1. ZrGe2(001) (Cmcm) on a RuSe2(0001) (P63/mmc) substrate: ML-r2SCAN+rVV10 work function of ZrGe2 minus that of RuSe2 -0.77 eV
2. CsCr3O8 (C2/m, No. 12): ML-r2SCAN+U vibrational energy at 0 K 75 meV atom⁻¹
3. Zn10Ga5Ag3Sn2S20 (P-1), at 300 K: ML-r2SCAN phonon frequency below which 50% of the heat is carried 27.1 cm^-1
4. KNaThTe3 (Cmcm, No. 63): ML-HSE06 predicted smallest direct gap including spin–orbit coupling (SOC) 2.19 eV